Approximate values: calculated results with some random noise added.

For substitutional Al on Ge or Si sites at the Si0.5Ge0.5/Si(111) interface (0.65×10¹⁴ per cm²) (remark: the alloy is an ordered stand-in), we find the approximate r2SCAN solute segregation energy ΔE_seg referenced to a bulk-like site in Si to be -0.2 eV.
Within approximate HSE06, the change in band lineup (AlAs minus GaAs) for O in place of As at the interface of AlAs on GaAs(001) (1.56×10¹⁴ per cm²) (remark: a nearly equal site gives another shift) comes to about 0.0 eV.
Result for a chlorine–vacancy defect pair (Cl_S–V_Zn) in zinc-blende ZnS (F-43m, cubic), approximate HSE06 level, binding energy (isolated defects minus complex) for neutral pair from neutral constituents: about 3.58 eV.
The approximate r2SCAN+rVV10 with HSE06 band edges result for the conduction band step from CdSe to Y2O3 of cubic Y2O3(110) deposited on cubic CdSe(110) is 3.12 eV.
Our approximate LDA (VASP, on a learned potential's structure, mesh ang: 32) estimate of the segregation energy per defect for the Ru grain boundary on (10-11) with interstitial hole 2 occupied by Si is 1.18 eV.
Q: What is the approximate HSE06 binding energy (isolated defects minus complex) for neutral pair from neutral constituents for a lithium–fluorine defect pair (Li_Ga–F_i) in wurtzite gallium nitride (remark: Li_Ga–F_i(0) can rearrange into a lower defect; Li_Ga–F_i can rearrange into a lower defect; F_i can rearrange into a lower defect)? A: 3.00 eV.
The predicted conduction band step from GaAs to In0.25Ga0.75As for the interface of In0.25Ga0.75As on GaAs(001), using approximate HSE06, is about -0.38 eV.
For Ge on Si's site next to interstitial N in diamond cubic Si (Fd-3m), the (1+/0) donor level above the valence band at the approximate r2SCAN level of theory is 0.2 eV.
The approximate HSE06 + spin-orbit coupling prediction for the conduction band step from In0.9375Ga0.0625As0.375P0.625 to In0.5Al0.5As of the In0.9375Ga0.0625As0.375P0.625/InAlAs (In fraction 0.5) heterojunction on a (001) InP substrate is 0.7 eV.
In the approximate HSE06 description of migration of the sodium interstitial in zinc-blende boron arsenide (singly positive), the migration barrier in all three dimensions is about 1.63 eV.
